1. wolframite InNbO4, H in an interstitial position: an ML model of the study of a defect (r²SCAN, against HSE06's band edges) (remark: further charges may be stable) defect's formation energy in mid-gap, under the growth that favours it -0.09 eV
2. monoclinic PbU2Se5 in P21/c, monoclinic, Se interstitial, at the chemical potential limit most favorable to the defect: ML-r²SCAN+rVV10 with HSE06 band edges (remark: further charges may be stable) formation energy with Fermi level in mid gap 1.43 eV
3. triclinic SbPS4 in P-1, triclinic, H in an interstitial position, at the chemical potential limit most favorable to the defect: ML-r²SCAN+rVV10 with HSE06 band edges (remark: further charges may be stable) formation energy with Fermi level in mid gap 1.11 eV
4. Ta6O13(TeO3)2 in P63/m, interstitial H, in the growth that favours it most: ML-r²SCAN+rVV10 with HSE06 band edges (remark: further charges may be stable) formation energy with Fermi level in mid gap 0.12 eV
5. Ag2GeS3 in Cmc21, Hf on Ge's site: an ML model of the study of a defect (r²SCAN, against HSE06's band edges) (remark: further charges may be stable) defect's formation energy in mid-gap, under the growth that favours it 0.72 eV
6. hexagonal InSb in P63mc, hexagonal, Mg at the In position, at the chemical potential limit most favorable to the defect: ML-r²SCAN+rVV10 with HSE06 band edges (remark: further charges may be stable) formation energy with Fermi level in mid gap 0.34 eV
7. rhombohedral AgAu3Sc4O8 in R-3m, rhombohedral, vacant O site, at the chemical potential limit most favorable to the defect: ML-r²SCAN with HSE06 band edges (remark: further charges may be stable) formation energy with Fermi level in mid gap 3.75 eV
8. Sr2VO4 in I4/mmm, N on O's site, in the growth that favours it most: ML-r²SCAN with HSE06 band edges (remark: further charges may be stable) formation energy with Fermi level in mid gap 1.73 eV
9. hexagonal InP in P63mc, hexagonal, Bi at the P position, at the chemical potential limit most favorable to the defect: ML-r²SCAN+rVV10 with HSE06 band edges (remark: further charges may be stable) formation energy with Fermi level in mid gap 0.95 eV
10. trigonal RbAsP2O8 in P-3, trigonal, Ca at the Rb position, at the chemical potential limit most favorable to the defect: ML-r²SCAN with HSE06 band edges (remark: further charges may be stable) formation energy with Fermi level in mid gap 1.19 eV
11. orthorhombic Ce2ThO6 in Immm, orthorhombic, As at the Th position: an ML model of the study of a defect (r²SCAN, against HSE06's band edges, with one trapped carrier's self-interaction removed) (remark: further charges may be stable) defect's formation energy in mid-gap, under the growth that favours it 2.08 eV
12. tetragonal Mg2Cd3TeS4 in I-4m2, tetragonal, H at the Te position: an ML model of the study of a defect (r²SCAN+rVV10, against HSE06's band edges) (remark: further charges may be stable) defect's formation energy in mid-gap, under the growth that favours it 1.34 eV
13. Mg3BN3 in P4/mmm, C on N's site: an ML model of the study of a defect (r²SCAN, against HSE06's band edges, with one trapped carrier's self-interaction removed) (remark: further charges may be stable) defect's formation energy in mid-gap, under the growth that favours it 0.56 eV
14. cubic Ba2MgWO6 in Fm-3m, cubic, F at the O position, at the chemical potential limit most favorable to the defect: ML-r²SCAN with HSE06 band edges (remark: further charges may be stable) formation energy with Fermi level in mid gap -0.58 eV
15. triclinic PtSi3As2 in P1, triclinic, O at the As position, at the chemical potential limit most favorable to the defect: ML-r²SCAN with HSE06 band edges (remark: further charges may be stable) formation energy with Fermi level in mid gap 2.50 eV
16. orthorhombic SrTiO3 in Pnma, orthorhombic, vacant O site, at the chemical potential limit most favorable to the defect: ML-r²SCAN with HSE06 band edges (remark: further charges may be stable) formation energy with Fermi level in mid gap -2.72 eV
17. tetragonal LiCuFeSnS4 in I-4, tetragonal, Sn antisite on the Cu site, at the chemical potential limit most favorable to the defect: ML-r²SCAN+rVV10 with HSE06 band edges (remark: further charges may be stable) formation energy with Fermi level in mid gap 1.66 eV
18. Mg2CdTe3 in Cc, V on Mg's site, in the growth that favours it most: ML-r²SCAN+rVV10 with HSE06 band edges (remark: further charges may be stable) formation energy with Fermi level in mid gap 1.17 eV
19. tetragonal Cd3SiO5 in P4/nmm, tetragonal, F at the O position, at the chemical potential limit most favorable to the defect: ML-r²SCAN with HSE06 band edges (remark: further charges may be stable) formation energy with Fermi level in mid gap -1.36 eV
20. cubic GaIn3P4 in P-43m, cubic, C at the Ga position: an ML model of the study of a defect (r²SCAN, against HSE06's band edges) (remark: further charges may be stable) defect's formation energy in mid-gap, under the growth that favours it 2.85 eV
21. ZnIn2GeN4 in I-42m, Al on Zn's site: an ML model of the study of a defect (r²SCAN, against HSE06's band edges, with one trapped carrier's self-interaction removed) (remark: further charges may be stable) defect's formation energy in mid-gap, under the growth that favours it -0.78 eV
22. SbAsSeS2 in P21, interstitial S, in the growth that favours it most: ML-r²SCAN+rVV10 with HSE06 band edges (remark: further charges may be stable) formation energy with Fermi level in mid gap 0.77 eV
23. rhombohedral La3YGa4O12 in R3c, rhombohedral, vacant Ga site, at the chemical potential limit most favorable to the defect: ML-r²SCAN with HSE06 band edges (remark: further charges may be stable) formation energy with Fermi level in mid gap 1.01 eV
24. triclinic RbZn2(HPO4)(PO4) in P-1, triclinic, Al at the O position, at the chemical potential limit most favorable to the defect: ML-r²SCAN with HSE06 band edges (remark: further charges may be stable) formation energy with Fermi level in mid gap 5.93 eV
25. orthorhombic YBiO3 in Pnma, orthorhombic, S at the O position, at the chemical potential limit most favorable to the defect: ML-r²SCAN with HSE06 band edges (remark: further charges may be stable) formation energy with Fermi level in mid gap 2.75 eV
26. K2CdO2 in Pbcn, N on O's site, in the growth that favours it most: ML-r²SCAN with HSE06 band edges (remark: further charges may be stable) formation energy with Fermi level in mid gap 3.02 eV
27. orthorhombic Cd2PtO4 in Pnma, orthorhombic, Er at the Cd position: an ML model of the study of a defect (r²SCAN, against HSE06's band edges, with one trapped carrier's self-interaction removed) (remark: further charges may be stable) defect's formation energy in mid-gap, under the growth that favours it 0.45 eV
28. hexagonal AlN in P63mc, hexagonal, Mg at the Al position: an ML model of the study of a defect (r²SCAN, against HSE06's band edges) (remark: further charges may be stable) defect's formation energy in mid-gap, under the growth that favours it 0.47 eV
29. orthorhombic GeO2 in Pca21, orthorhombic, As at the Ge position, at the chemical potential limit most favorable to the defect: ML-r²SCAN with HSE06 band edges (remark: further charges may be stable) formation energy with Fermi level in mid gap 0.16 eV
30. WO(As2O7) in C2/m, O vacancy, in the growth that favours it most: ML-r²SCAN+rVV10 with HSE06 band edges (remark: further charges may be stable) formation energy with Fermi level in mid gap 0.15 eV
31. monoclinic ZnP2 in P21/c, monoclinic, Sn at the P position: an ML model of the study of a defect (r²SCAN, against HSE06's band edges) (remark: further charges may be stable) defect's formation energy in mid-gap, under the growth that favours it 1.37 eV
32. tetragonal YPO4 in I41/amd, tetragonal, F at the O position, at the chemical potential limit most favorable to the defect: ML-r²SCAN with HSE06 band edges (remark: further charges may be stable) formation energy with Fermi level in mid gap 1.49 eV